Machine-learning estimates, not calculations

## cubic GaSb, substitutional Ti on the Ga site directly beside substitutional N on the Sb site
surrogate HSE06 results
binding energy (positive if they attract) (N_Sb(0) + Ti_Ga(+1) + 2 e⁻ → N_Sb–Ti_Ga(-1)): 0.43 eV